Machine-learning estimates, not calculations

Ir<sub>2</sub>Si(100) [Pnma] on PrPt<sub>2</sub>(100) [Fd-3m] by ML-r²SCAN+rVV10 => work of separation W<sub>sep</sub> 4.2 J/m^2